Rough figures, taken from calculations and perturbed at random

When fluorine substituting for oxygen paired with an oxygen vacancy in monoclinic ZrO2 is calculated with approximate HSE06 (remark: at or just beyond a band edge in HSE06), the E(-1/-2) − E_VBM is 4.8 eV.

When Si substituting for Ga adjacent to Ca occupying one Ga site in beta-Ga2O3 is calculated with approximate HSE06, the transition level above valence band (+1/0) is 0.72 eV.

When the Ga_Hf-Mg_Hf complex in HfZrO4 in Pc (an ordered alloy) is calculated with approximate HSE06 (remark: the host may rearrange around Ga_Hf–Mg_Hf(-1)), the transition level for -1/-3 relative to the VBM is 1.47 eV.

We ran approximate HSE06 on the Ba-on-Hf substitution as a nearest neighbour of Al at a site normally held by Hf in monoclinic HfO2 in P21/c (remark: the host may rearrange around Al_Hf–Ba_Hf(0); the host may rearrange around Al_Hf–Ba_Hf(-1)) and found that its location of ε(0/-1) above the valence band edge is 1.06 eV.

When oxygen on the carbon site in C in Fd-3m is calculated with approximate HSE06, the transition level above valence band (+2/+1) is 0.28 eV.

When the first-neighbour pair formed by a single Zr atom replacing Al and the Zr_Al substitutional defect in α-Al2O3 is calculated with approximate HSE06, the -1/-2 ionization level above the VBM is 7.54 eV.

When B on the C sublattice in the first coordination shell of an interstitial F atom in 4H-SiC is calculated with approximate HSE06 (remark: B_C–F_i(+4) may not be converged), the location of ε(+4/+2) above the valence band edge is 0.41 eV.

When a V_O vacancy beside a F atom occupying an O site in quartz (SiO2) in P3221 is calculated with approximate HSE06 (remark: F_O–v_O(+3) may not be converged), the transition level above valence band (+3/+1) is 2.3 eV.

We ran approximate HSE06 on the Li_Ga-Mg_Ga complex in wurtzite GaN and found that its -2/-3 ionization level above the VBM is 2.13 eV.